Surrogate-model predictions

| crystal | symmetry | system | method | result |
|---|---|---|---|---|
| ferroelectric orthorhombic HfO2 | - | Ca substitutional on Hf neighboring an In substitutional on Hf | estimated HSE06 | binding energy (positive if they attract) (Ca_Hf(0) + In_Hf(+1) → Ca_Hf–In_Hf(+1)) 0.8 eV |
| 4H-SiC | P6_3mc, No. 186 | Ga substitutional on Si neighboring an O substitutional on Si | ML-HSE06 | binding energy (positive if they attract) (Ga_Si(-1) + O_Si(+1) → Ga_Si–O_Si(0)) 0.74 eV |
| beta-Ga2O3 | - | Mn substitutional on Ga neighboring a Cr interstitial | ML-estimated HSE06 | binding energy (positive if they attract) (Mn_Ga(-1) + Cr_i(+2) → Mn_Ga–Cr_i(+1)) 1.3 eV |